Surrogate-model predictions

{"formula": "ferroelectric orthorhombic hafnium oxide", "case": "P-on-Hf substitution complexed with a Lu-on-Hf substitution (P_Hf–Lu_Hf)", "xc": "ML-estimated DFT-HSE06", "pair binding energy for Fermi energy at the conduction band edge (energy released on pairing) [eV]": -0.14}
{"formula": "α-quartz silica", "case": "F diffusing interstitially, singly positive", "xc": "ML-predicted DFT-HSE06", "migration barrier [eV]": 1.55}
{"formula": "α-alumina", "case": "Y-on-Al substitution complexed with a Hf-on-Al substitution (Y_Al–Hf_Al)", "xc": "surrogate DFT-HSE06", "remark": "shallow levels aren't counted", "ε(+1/0) − Ev [eV]": 6.46}
{"formula": "HZO", "sg": "Pc", "case": "Se-on-O substitution complexed with a N-on-O substitution (Se_O–N_O), alloy with ordered site occupancy", "xc": "ML-predicted DFT-HSE06", "pair binding energy for Fermi energy at the conduction band edge (energy released on pairing) [eV]": 0.02}
{"formula": "germanium", "case": "Te at a substitutional site complexed with Pt at a substitutional site (Te_Ge–Pt_Ge)", "xc": "estimated DFT-HSE06", "pair binding energy for Pt_Ge⁰ + Te_Ge⁺² ⇌ (Pt_Ge–Te_Ge)⁺² (energy released on pairing) [eV]": 0.63}
{"formula": "gallium arsenide", "case": "Ni at an interstitial site complexed with a C-on-As substitution (Niᵢ–C_As)", "xc": "surrogate DFT-HSE06", "remark": "shallow levels aren't counted", "ε(0/-1) − Ev [eV]": 0.53}
{"formula": "CuAu-type GaInAs₂", "case": "Be at an interstitial site complexed with a Sn-on-Ga substitution (Beᵢ–Sn_Ga), alloy with ordered site occupancy", "xc": "ML-predicted DFT-HSE06", "remark": "shallow levels aren't counted", "ε(+3/+1) − Ev [eV]": 0.33}
{"formula": "InGaZnO4", "sg": "P2/m", "case": "In on Ga's site next to P on Ga's site, an ordered alloy", "xc": "surrogate DFT-HSE06", "pair binding energy for In_Ga⁰ + P_Ga⁺² ⇌ (In_Ga–P_Ga)⁺² (energy released on pairing) [eV]": 0.11}
{"formula": "rutile titanium dioxide", "case": "N at an interstitial site complexed with a B-on-Ti substitution (Nᵢ–B_Ti)", "xc": "ML-estimated DFT-HSE06", "pair binding energy for B_Ti⁻¹ + Nᵢ⁺³ ⇌ (B_Ti–Nᵢ)⁺² (energy released on pairing) [eV]": 1.84}
{"formula": "c-boron nitride", "case": "Li at an interstitial site complexed with a P-on-B substitution (Liᵢ–P_B)", "xc": "ML-estimated DFT-HSE06", "pair binding energy for neutral defects (energy released on pairing) [eV]": 2.03}
{"formula": "monoclinic ZrO2", "sg": "P21/c", "case": "F on O's site next to interstitial vanadium (V, which isn't a vacancy)", "xc": "surrogate DFT-HSE06", "pair binding energy for F_O⁺¹ + vanadiumᵢ⁰ ⇌ (F_O–vanadiumᵢ)⁺¹ (energy released on pairing) [eV]": 0.06}
{"formula": "gallium nitride", "case": "Ni-on-Ga substitution complexed with a C-on-Ga substitution (Ni_Ga–C_Ga)", "xc": "ML-DFT-HSE06", "pair binding energy for Fermi energy at the valence band edge (energy released on pairing) [eV]": 0.42}
{"formula": "silicon", "case": "Ni at an interstitial site complexed with F at an interstitial site (Niᵢ–Fᵢ)", "xc": "ML-estimated DFT-HSE06", "remark": "shallow levels aren't counted", "ε(+1/-1) − Ev [eV]": 0.73}
{"formula": "4H-silicon carbide", "case": "Cr at an interstitial site complexed with a Ti-on-Si substitution (Crᵢ–Ti_Si)", "xc": "estimated DFT-HSE06", "pair binding energy for Ti_Si⁰ + Crᵢ⁰ ⇌ (Ti_Si–Crᵢ)⁰ (energy released on pairing) [eV]": 1.13}
{"formula": "beta-Si3N4", "sg": "P63/m", "case": "O on N's site next to interstitial Li", "xc": "ML-estimated DFT-HSE06", "remark": "shallow levels aren't counted", "ε(+2/0) − Ev [eV]": 2.75}
{"formula": "C", "sg": "Fd-3m", "case": "Cl on C's site next to interstitial F", "xc": "ML-estimated DFT-HSE06", "pair binding energy for Cl_C⁺² + Fᵢ⁻¹ ⇌ (Cl_C–Fᵢ)⁺¹ (energy released on pairing) [eV]": 3.69}
{"formula": "bixbyite scandium oxide", "case": "Sb diffusing interstitially, net charge +5", "xc": "ML-predicted DFT-r2SCAN", "migration barrier [eV]": 2.41}
{"formula": "bixbyite indium oxide", "case": "O vacancy defect complexed with a Zn-on-In substitution (Vac_O–Zn_In)", "xc": "ML-estimated DFT-HSE06", "pair binding energy for neutral defects (energy released on pairing) [eV]": 3.15}
{"formula": "Si2N2O", "sg": "Cmc21", "case": "Ge on Si's site next to interstitial Cr", "xc": "ML-DFT-HSE06", "remark": "shallow levels aren't counted", "ε(-1/-2) − Ev [eV]": 5.65}
{"formula": "zinc-blende ZnSe", "sg": "F-43m", "case": "In on Zn's site next to Mg on Zn's site", "xc": "ML-predicted DFT-HSE06", "pair binding energy for In_Zn⁺¹ + Mg_Zn⁰ ⇌ (In_Zn–Mg_Zn)⁺¹ (energy released on pairing) [eV]": 0.05}
{"formula": "MgO", "sg": "Fm-3m", "case": "K on Mg's site next to N on O's site", "xc": "ML-estimated DFT-HSE06", "remark": "shallow levels aren't counted", "ε(-1/-2) − Ev [eV]": 3.61}
{"formula": "hexagonal La2O3", "sg": "P-3m1", "case": "C on O's site next to interstitial O", "xc": "ML-DFT-HSE06", "remark": "shallow levels aren't counted", "ε(+6/+4) − Ev [eV]": 0.86}
{"formula": "aluminum nitride", "case": "O at an interstitial site complexed with a Si-on-Al substitution (Oᵢ–Si_Al)", "xc": "ML-predicted DFT-HSE06", "pair binding energy for Fermi energy at the conduction band edge (energy released on pairing) [eV]": 1}
{"formula": "zinc-blende GaP", "sg": "F-43m", "case": "Li on Ga's site next to interstitial Li", "xc": "ML-estimated DFT-HSE06", "pair binding energy for neutral defects (energy released on pairing) [eV]": 2.91}
{"formula": "ZnS", "sg": "F-43m", "case": "Ga migration by the interstitial mechanism, zinc-blende, charge -1", "xc": "estimated DFT-HSE06", "migration barrier [eV]": 0.95}
{"formula": "molybdenite (molybdenum disulfide)", "sg": "P6₃/mmc", "case": "P-on-Mo substitution complexed with a F-on-S substitution (P_Mo–F_S)", "xc": "ML-estimated DFT-HSE06", "remark": "shallow levels aren't counted", "ε(0/-1) − Ev [eV]": 1.15}
{"formula": "beta-gallium oxide", "sg": "C2/m", "case": "Cl at an interstitial site complexed with a P-on-Ga substitution (Clᵢ–P_Ga)", "xc": "estimated DFT-HSE06", "remark": "shallow levels aren't counted", "Ec − ε(+3/+2) [eV]": 2.14}
{"formula": "zinc-blende SiGe", "sg": "F-43m", "case": "In on Ge's site next to Sn on Ge's site, an ordered alloy", "xc": "estimated DFT-HSE06", "pair binding energy for In_Ge⁻¹ + Sn_Ge⁰ ⇌ (In_Ge–Sn_Ge)⁻¹ (energy released on pairing) [eV]": -0.02}
{"formula": "α-quartz germanium dioxide", "case": "W diffusing interstitially, triply positive", "xc": "ML-DFT-r2SCAN", "migration barrier [eV]": 1.16}
{"formula": "zirconium silicate", "sg": "I4₁/amd", "case": "I-on-O substitution complexed with a F-on-O substitution (I_O–F_O)", "xc": "ML-predicted DFT-HSE06", "pair binding energy for Fermi energy at mid-gap (energy released on pairing) [eV]": 0.09}
{"formula": "bixbyite yttrium oxide", "case": "P diffusing interstitially, singly negative", "xc": "ML-DFT-r2SCAN", "migration barrier [eV]": 1.34}
{"formula": "indium phosphide", "case": "Cr at an interstitial site complexed with a Fe-on-In substitution (Crᵢ–Fe_In)", "xc": "ML-DFT-HSE06", "pair binding energy for Fe_In⁻¹ + Crᵢ⁺¹ ⇌ (Fe_In–Crᵢ)⁰ (energy released on pairing) [eV]": 0.84}